Estimates, from a fitted model

Columns: ML-estimated formation energy [eV/atom]; ML-estimated Young's modulus [GPa]; ML-estimated Debye temperature θ_D [K]; ML-estimated volume per atom [Å³/atom]
S0.95Te0.05: -0.01, 16.7, 181, 26.1
strontium hexafluorosilicate: -3.81, 67, 368, 12.12
RbH2BrO: -1.41, 18.0, 178, 19.76
Nb2Ce: -0.02, 56, 168, 22.4
Mo2WO9: -2.00, 106, 357, 13.61
W5B4: -0.35, 506, 520, 10.82
Os2Mn6ScHf3: -0.34, 220, 340, 15.15
terbium disulfide: -1.97, 115, 316, 20.1
PtBe2Rb2F10: -2.84, 39.3, 255, 14.54
Rb2TeO4: -1.64, 37.8, 224, 19.49
thiophosphoryl fluoride (Pnma): -2.10, 12.3, 182, 18.51
Ag2Pd: -0.08, 113, 256, 16.11
Mo2FeKO8: -1.98, 46.6, 292, 16.38
NiIn3: -0.17, 94, 242, 20.6
KP2 (C2/c): -0.46, 23.5, 245, 27.4
Si3N: -0.23, 170, 608, 15.05
HgNi3N: -0.04, 157, 273, 11.65
Na9Si4: -0.06, 29.7, 317, 26.0
Ni0.5Rh1.5P: -0.68, 195, 354, 12.65
CsSb2 (P6/mmm): -0.43, 25.1, 136, 41.3
SrAs (Fm-3m): -1.19, 61, 251, 30.7
CaWH8O8: -1.54, 39.9, 333, 9.97
PtMo2Tm2O11: -2.44, 127, 351, 12.76
Pb5Ba2N8 (Pmn21): 0.10, 73, 213, 19.13
Pt2Bi3AsO11: -1.10, 116, 295, 13.37
Gd0.98Bi0.02: -0.14, 55, 177, 33.1
Sn3TlCl7: -1.13, 24.2, 156, 27.9
SeIn3: -0.29, 41.2, 162, 26.2
LuO3Dy: -3.88, 203, 395, 13.73
CdZnRb3Cl7: -1.87, 25.9, 191, 28.5
InAlO3: -2.68, 268, 605, 10.66
K3LiO2: -1.45, 39.1, 321, 18.54